These calculated values have been blurred a little, so none is exact.

For reference, the approximate DFT (r2SCAN) activation energy of diffusion for vacancy-assisted diffusion of substitutional titanium on platinum sites in fcc platinum (remark: The lowest form has the vacancy as far from the guest as the definition allows, so they may repel, and be kept together only by the definition) is about 2.27 eV.
What does approximate r2SCAN with hybrid band edges give for the hole barrier of the interface between amorphous ZrxHf1−xO2 (x = 0.8) and GaN (remark: a learned potential made the glass)? about 1.4 eV.
In this work, the transition level below conduction band (-1/-2) for a V_P-S_P pair in zinc-blende gallium(III) phosphide (remark: S_P–v_P(-1) can rearrange into a lower defect; the host may rearrange around S_P–v_P(-1); S_P–v_P(-2) can rearrange into a lower defect; S_P–v_P can rearrange into a lower defect) at the approximate hybrid DFT (HSE06) level is 0.11 eV.
Question: For Cu migration by the interstitial mechanism in LiTaO3 (R3c, rhombohedral, charge +1), what is the migration barrier (within the (0 0 1) plane) in approximate hybrid DFT (HSE06)? Answer: 0.74 eV.
For the transition level above valence band (+2/+1) for a Zr_La-Al_La pair in A-type lanthanum(III) oxide (remark: the host may rearrange around Al_La–Zr_La(+2)), the approximate PBE0 value is 0.92 eV.
Approximate hybrid DFT (HSE06) migration barrier (within the (0 0 1) plane) for argon interstitial migration in ordered zinc-blende GaInAs2 (neutral) (remark: In r2SCAN, at the highest saddle, a mostly filled level lies 0.19 eV above the host's conduction edge, so with that method's gap the defect may not hold this charge there): about 0.75 eV.
Estimated metastable transition level below conduction band (-1/-2) for Mg on Al's site next to a vacancy of Al in rhombohedral LaAlO3 (R-3c) (approximate hybrid DFT (HSE06)): about 4.51 eV.
This section concerns an O_N-C_Si pair in β-silicon nitride (remark: C_Si–O_N(-7) can rearrange into a lower defect; the host may rearrange around C_Si–O_N(-7); C_Si–O_N(-7) may not be converged; some electrons of C_Si–O_N(-7) may be the host's own; C_Si(-4) can rearrange into a lower defect; some electrons of C_Si(-4) may be the host's own; C_Si(-4) may not be converged; the host may rearrange around O_N(-3); some electrons of O_N(-3) may be the host's own), whose binding energy (positive if they attract) (Fermi level at the conduction band's bottom) in approximate hybrid DFT (HSE06) is about 0.14 eV.
For In replacing Al or Ga at the interface of Al0.5Ga0.5As grown on GaAs(001) (1.56·10¹⁴ at./cm²), the segregation energy (from the interior of GaAs) at the approximate DFT (r2SCAN) level of theory is -0.05 eV.
The approximate r2SCAN+rVV10 with HSE06 band edges value of the valence offset (film less substrate) for BaSnF6(11-20) [R-3] on a GeTe(111) [Fm-3m] substrate is -6.9 eV.
The segregation energy (from the interior of In0.5Ga0.5P) obtained with approximate DFT (r2SCAN) for Cd substituting for Al, Ga or In at the In0.5Al0.5P/In0.5Ga0.5P(001) interface (0.78·10¹⁴ at./cm²) is 0.11 eV.
The approximate r2SCAN (VASP, relaxed) value of the segregation energy from the bulk for carbon incorporated in the film on the germanium site surrounded by 3 nickel and 2 germanium atoms (site 1) in sample 3 of germanium contacted with amorphous Ni0.50Ge0.50 is 0.0 eV.
For a system consisting of the chlorine interstitial defect at the interface formed by Si0.5Ge0.5 on the (110) face of silicon (1.19·10¹⁴ at./cm²) (remark: the alloy is an ordered stand-in), the approximate hybrid DFT (HSE06) energy relative to the main interface site (as an interstitial, in the interior of Si0.5Ge0.5) is 0.00 eV.
The conduction offset (film less substrate) obtained with approximate r2SCAN+rVV10 with HSE06 band edges for BaTiO3(100) [P4mm] on a La2O3(0001) [P-3m1] substrate is about -2.3 eV.
The approximate DFT (r2SCAN) result for the energy relative to the main interface site (in place of In, in the first atomic layer of InP) of Ge replacing Al or In at the interface of In0.5Al0.5As grown on InP(001) (1.43·10¹⁴ at./cm²) is about 0.03 eV.
